Task: estimate the ML model of a dielectric-dependent hybrid + SOC result for a SrxCa1−xTiO3 (x = 0.5)/CaHfO3 heterostructure, strained to PrScO3 (001) (remark: this method failed a lab check).
Answer: band offset VBM(first layer) − VBM(second layer) 0.76 eV

Task: estimate the ML model of a dielectric-dependent hybrid + SOC result for β-Al0.5Ga1.5O3/β-Al0.25In0.25Ga1.5O3 on β-Al1.5In0.25Ga0.25O3(001) (remark: this method failed a lab check).
Answer: band offset VBM(first layer) − VBM(second layer) -0.04 eV

Task: estimate the ML model of a dielectric-dependent hybrid + SOC result for a β-(InxGa1−x)2O3 (x = 0.125)/β-(AlxGa1−x)2O3 (x = 0.375) heterostructure, strained to β-Al0.75In0.5Ga0.75O3 (010) (remark: this method failed a lab check).
Answer: band offset VBM(first layer) − VBM(second layer) -0.08 eV

Task: estimate the ML model of a dielectric-dependent hybrid + SOC result for a BaTiO3/PbHfO3 heterostructure, strained to SrZr0.75Sn0.25O3 (001) (remark: this method failed a lab check).
Answer: band offset VBM(first layer) − VBM(second layer) -0.44 eV

Q: What does an ML model of a dielectric-dependent hybrid + SOC give for NaTaO3/Sr0.5Pb0.5SnO3 on LaInO3(001) (remark: this method failed a lab check)?
A: The band offset VBM(first layer) − VBM(second layer) is -0.36 eV.

Q: What does an ML model of a dielectric-dependent hybrid + SOC give for a BaZrO3/BaHfxTi1−xO3 (x = 0.25) heterostructure, strained to SrTiO3 (001) (remark: this method failed a lab check)?
A: The band offset VBM(first layer) − VBM(second layer) is -0.34 eV.

Q: What does an ML model of a dielectric-dependent hybrid + SOC give for a Sr0.5Pb0.5Zr0.25Sn0.75O3/CaSnO3 heterostructure, strained to Sr0.5Pb0.5ZrO3 (001) (remark: this method failed a lab check)?
A: The band offset VBM(first layer) − VBM(second layer) is 1.10 eV.

Task: estimate the ML model of a dielectric-dependent hybrid + SOC result for Y0.5Bi0.5Al0.25In0.75O3/LaScO3 on BiScO3(001) (remark: this method failed a lab check).
Answer: band offset VBM(first layer) − VBM(second layer) 0.89 eV

Q: What does an ML model of a dielectric-dependent hybrid + SOC give for a CaSnxTi1−xO3 (x = 0.25)/CaZrO3 heterostructure, strained to Ba0.5Sr0.5HfO3 (001) (remark: this method failed a lab check)?
A: The band offset VBM(first layer) − VBM(second layer) is 0.49 eV.

Q: What does an ML model of a dielectric-dependent hybrid + SOC give for a β-Al1.5In0.25Ga0.25O3/β-AlLuxSc1−xO3 (x = 0.25) heterostructure, strained to β-Ga2O3 (010) (remark: this method failed a lab check)?
A: The band offset VBM(first layer) − VBM(second layer) is -0.31 eV.

Q: What does an ML model of a dielectric-dependent hybrid + SOC give for a LaxBi1−xScO3 (x = 0.5)/Y0.5Bi0.5Al0.25Sc0.75O3 heterostructure, strained to LaScO3 (001) (remark: this method failed a lab check)?
A: The band offset VBM(first layer) − VBM(second layer) is -0.11 eV.

Q: What does an ML model of a dielectric-dependent hybrid + SOC give for an AgNbO3/YxBi1−xScO3 (x = 0.5) heterostructure, strained to BaHf0.25Ti0.75O3 (001) (remark: this method failed a lab check)?
A: The band offset VBM(first layer) − VBM(second layer) is -0.06 eV.

Q: What does an ML model of a dielectric-dependent hybrid + SOC give for a SrHfxGe1−xO3 (x = 0.5)/YAlxIn1−xO3 (x = 0.25) heterostructure, strained to LaInO3 (001) (remark: this method failed a lab check)?
A: The band offset VBM(first layer) − VBM(second layer) is -0.46 eV.

Q: What does an ML model of a dielectric-dependent hybrid + SOC give for a LaScO3/PbSnO3 heterostructure, strained to La0.5Bi0.5InO3 (001) (remark: this method failed a lab check)?
A: The band offset VBM(first layer) − VBM(second layer) is -0.51 eV.

Task: estimate the ML model of a dielectric-dependent hybrid + SOC result for an AgTaO3/LaInxLu1−xO3 (x = 0.5) heterostructure, strained to PrScO3 (001) (remark: this method failed a lab check).
Answer: band offset VBM(first layer) − VBM(second layer) 0.33 eV

Q: What does an ML model of a dielectric-dependent hybrid + SOC give for a PbZrxTi1−xO3 (x = 0.25)/LaScO3 heterostructure, strained to BiScO3 (001) (remark: this method failed a lab check)?
A: The band offset VBM(first layer) − VBM(second layer) is 0.99 eV.

Task: estimate the ML model of a dielectric-dependent hybrid + SOC result for a SrxPb1−xSnO3 (x = 0.5)/KTaO3 heterostructure, strained to Ba0.5Pb0.5HfO3 (001) (remark: this method failed a lab check).
Answer: band offset VBM(first layer) − VBM(second layer) 0.25 eV

Q: What does an ML model of a dielectric-dependent hybrid + SOC give for K0.5Ag0.5TaO3/NaTaO3 on LaAl0.25Sc0.75O3(001) (remark: this method failed a lab check)?
A: The band offset VBM(first layer) − VBM(second layer) is 0.32 eV.

Task: estimate the ML model of a dielectric-dependent hybrid + SOC result for a SrSnxGe1−xO3 (x = 0.75)/AgTaO3 heterostructure, strained to LaScO3 (001) (remark: this method failed a lab check).
Answer: band offset VBM(first layer) − VBM(second layer) -0.89 eV

Task: estimate the ML model of a dielectric-dependent hybrid + SOC result for a Ba0.5Ca0.5Hf0.25Ti0.75O3/KNbxSb1−xO3 (x = 0.25) heterostructure, strained to LSAT (001) (remark: this method failed a lab check).
Answer: band offset VBM(first layer) − VBM(second layer) 0.72 eV

Task: estimate the ML model of a dielectric-dependent hybrid + SOC result for LaAl0.5Lu0.5O3/BaGeO3 on BaSnO3(001) (remark: this method failed a lab check).
Answer: band offset VBM(first layer) − VBM(second layer) 0.08 eV

Q: What does an ML model of a dielectric-dependent hybrid + SOC give for LaAl0.5Sc0.5O3/Ba0.5Sr0.5TiO3 on KTaO3(001) (remark: this method failed a lab check)?
A: The band offset VBM(first layer) − VBM(second layer) is -0.33 eV.

Task: estimate the ML model of a dielectric-dependent hybrid + SOC result for a Ba0.5Sr0.5Hf0.25Ge0.75O3/KNbO3 heterostructure, strained to GdScO3 (001) (remark: this method failed a lab check).
Answer: band offset VBM(first layer) − VBM(second layer) 0.05 eV

Task: estimate the ML model of a dielectric-dependent hybrid + SOC result for PbTiO3/K0.5Na0.5NbO3 on KTa0.25Nb0.75O3(001) (remark: this method failed a lab check).
Answer: band offset VBM(first layer) − VBM(second layer) 0.97 eV